Surrogate-model predictions

* Fm-3m ThSe (100)/P-43n Ag3PO4 (100) interface: ML-r2SCAN+rVV10 (remark: this method failed a lab check: work of separation) work of interfacial separation 2.55 J/m2
* R-3m Sr2NI(11-20) on Pnma Ca2Si(001): ML-r2SCAN+rVV10 work of interfacial separation 0.82 J/m2
* Fm-3m NdS (100)/P42/mnm ZnSb2O6 (100) interface: ML-r2SCAN+rVV10 (remark: this method failed a lab check: work of separation) work of interfacial separation 2.55 J/m2
* film of W (110) on TaN-terminated TaN (0001) (ε-TaN type): ML-r2SCAN+rVV10 (remark: this method has passed no lab check, and failed one on pairs that react) work of separation (WoS) 3.96 J/m2
* Pm-3m KMgF3(100) on F-43m CdS(100): ML-r2SCAN+rVV10 work of interfacial separation 0.76 J/m2
* P-3m1 TiSe2 (0001)/P63/m LaBr3 (10-10) interface: ML-r2SCAN+rVV10 (remark: this method failed a lab check: work of separation) work of interfacial separation 0.2 J/m2
* Fm-3m ScSe(100) on I41/amd Mo2N(001): ML-r2SCAN+rVV10 work of interfacial separation 1.66 J/m2
* I4/mcm SrS2(001) on Fm-3m BaO(100): ML-r2SCAN+rVV10 work of interfacial separation 0.42 J/m2